{"formula": "YCu2N2", "sg": "I4/mmm", "case": "neutral vacancy on the Y sublattice, Y-rich limit", "xc": "ML-r²SCAN", "E_f [eV]": 6.8}
{"formula": "Ag2SrGaF7", "sg": "Imma", "case": "neutral vacancy on the F sublattice, F-rich limit", "xc": "ML-r²SCAN", "E_f [eV]": 4.3}